Estimates, from a fitted model

# ML-estimated bulk modulus [GPa]; ML-estimated formation enthalpy [eV/atom]; ML-estimated thermal conductivity [W/(m K)]; ML-estimated indentation hardness [GPa]
Hf3Ta0.95Co8Rh0.05 = 201 -0.36 11.2 10.5
EuF4Na = 66 -3.81 3.36 2.79
Ag2P = 84 0.02 12.8 1.36
Er2LaO2 = 73 -2.51 12.6 5.3
Cd0.997Al0.003O = 149 -1.34 7.9 3.77
Mg0.48Zn1.44Ti1.04O4 = 164 -2.68 2.72 10.0
Ge3HLa = 75 -0.47 20.7 3.40
InO = 93 -1.59 21.2 4.64